Output of a DFT surrogate (not first-principles results)

formula & symmetry & system & functional & remark & trap level E$_t$ − E$_v$ (0/+) [eV] \\
\hline
Bi2O3 & Fdd2 & interstitial Cu & ML-HSE06 & further charges may be stable & 2.67 \\
ordered ZnTe$_{0.25}$Se$_{0.75}$ & R3m & aluminum replacing zinc (Al$_\text{Zn}$) & ML-r2SCAN+rVV10 with HSE06 band edges & further charges may be stable & 1.47 \\
Ca$_2$NF (calcium nitride fluoride) & R3m & fluorine-on-calcium antisite (F$_\text{Ca}$) & ML-DD-RSH-CAM & further charges may be stable & 1.42 \\
AuPS$_4$ & #2 & Dy atom occupying an Au lattice site & ML-r2SCAN+rVV10 with HSE06 band edges & further charges may be stable; 4f levels left out & 0.21 \\
Rb$_2$Ni$_3$S$_4$ & P6$_3$/mmc & phosphorus replacing sulfur (P$_\text{S}$) & ML-r2SCAN+rVV10 with HSE06 band edges & further charges may be stable & 0.56 \\
ZrW$_2$O$_8$ (zirconium tungstate) & C2/m & chlorine replacing oxygen (Cl$_\text{O}$) & ML-r2SCAN+rVV10 with HSE06 band edges & further charges may be stable & 3.65 \\
CaGa$_2$As$_2$ & R-3m & selenium replacing arsenic (Se$_\text{As}$) & ML-HSE06 & further charges may be stable & 0.38 \\
SrAgP & P6$_3$/mmc & selenium replacing phosphorus (Se$_\text{P}$) & ML-HSE06 & further charges may be stable & 0.91 \\
Cs$_6$Bi$_4$O$_9$ & P-1 & fluorine replacing oxygen (F$_\text{O}$) & ML-DD-RSH-CAM & further charges may be stable & 3.60 \\
takedaite (tricalcium diborate) & - & carbon replacing boron (C$_\text{B}$) & ML-DD-RSH-CAM & further charges may be stable & 5.46 \\
ThNCl (thorium nitride chloride) & P4/nmm & rhodium replacing thorium (Rh$_\text{Th}$) & ML-HSE06 & further charges may be stable & 0.76 \\
AgCrS$_2$ (silver chromium disulfide) & P3m1 & interstitial silver (Ag$_\text{i}$) & ML-HSE06 & further charges may be stable & 1.92 \\
ZrO$_2$ (zirconium dioxide) & P2$_1$/c & interstitial oxygen (O$_\text{i}$) & ML-r2SCAN with HSE06 band edges & further charges may be stable & 0.95 \\
periclase (magnesia) & - & cobalt replacing magnesium (Co$_\text{Mg}$) & ML-r2SCAN & further charges may be stable & 2.01 \\
Na$_3$Pb$_2$ClF$_6$ & R-3c & fluorine vacancy defect (Vac$_\text{F}$) & ML-DD-RSH-CAM & further charges may be stable & 4.98 \\
GeS$_2$ (germanium(IV) sulfide) & P4$_2$/nmc & chlorine replacing sulfur (Cl$_\text{S}$) & ML-DD-RSH-CAM & further charges may be stable & 1.71 \\